Formula & Space group & Functional & Characteristic Debye temperature Θ [K] \\
\hline
Mg$_3$Zr$_3$Ni$_2$Ag$_4$ & #44 & ML-r²SCAN & 294 \\
TiPt$_5$Hg$_2$ & #123 & ML-r²SCAN & 233 \\
Mn$_2$Sn$_9$Sb & #123 & ML-r²SCAN & 179 \\
Cu$_3$Sn$_{12}$Bi$_4$Pd$_2$ & #187 & ML-r²SCAN & 157 \\
La$_3$Cu$_8$In$_3$ & #71 & ML-r²SCAN & 234 \\
C3HClSe3 & P21/c & ML-r2SCAN+rVV10 & 188 \\
MgIn$_3$Ru$_4$O$_{16}$ & #3 & ML-r²SCAN & 501 \\
LaScSb$_2$ & #166 & ML-r2SCAN+rVV10 & 263 \\
Be$_2$Ge$_2$SbP$_3$ & #5 & ML-r²SCAN & 485 \\
V$_3$FePt$_3$ & #63 & ML-r²SCAN & 357 \\
VNi$_3$Al$_4$ & #123 & ML-r²SCAN & 558 \\
Cd$_2$Cu$_3$Si & #194 & ML-r²SCAN & 361 \\
ScAu5Si & P4/mmm & ML-r²SCAN & 195 \\
As9O17 & P-1 & ML-r2SCAN+U & 326 \\
Sm7VO4Se8 & Pbam & ML-r²SCAN & 284 \\
MgZnF4 & P-31m & ML-r2SCAN+U & 494 \\
Zr$_4$MnGa$_3$ & #25 & ML-r²SCAN & 369 \\
La$_5$Cu$_4$Zn & #123 & ML-r²SCAN & 204 \\
Ti3VAg2As6 & R3m & ML-r²SCAN & 293 \\
GeC & F-43m & ML-r²SCAN & 734 \\
Ca$_3$YCu$_8$ & #160 & ML-r²SCAN & 279 \\
Sr$_2$BaAl$_9$ & #166 & ML-r²SCAN & 371 \\
Sr7Ca4Mg3Al4Cu3 & I4/mmm & ML-r²SCAN & 238 \\
La$_3$Sc$_5$O$_{12}$ & #230 & ML-r²SCAN & 488 \\
CoAl6Ge2 & P-62m & ML-r²SCAN & 478 \\
Ca$_3$In$_2$ & #15 & ML-r²SCAN & 225 \\
PtAsSe$_4$ & #134 & ML-r2SCAN+rVV10 & 204 \\
Ca$_{20}$Sb$_8$Se$_3$SO$_4$ & #12 & ML-r2SCAN+rVV10 & 331 \\
Ba$_2$GaNbO$_6$ & #164 & ML-r2SCAN+U & 471 \\
BaLa$_4$Ru & #15 & ML-r²SCAN & 131 \\
HfNiGe & #11 & ML-r²SCAN & 380 \\
Sc$_2$AlVO$_6$ & #146 & ML-r2SCAN+U & 674 \\